compound	space group	functional	lattice vibrational free energy at 1000 K [meV/atom]
Ba3BeO4	Cmmm	ML-r2SCAN	-323
As1 C4 Cl2 Cr1 O4	Cmce	ML-r²SCAN+rVV10	-238
PbSn3	P-4m2	ML-r2SCAN	-542
Ag2 Mg1 Pd1	Fm-3m	ML-r2SCAN	-448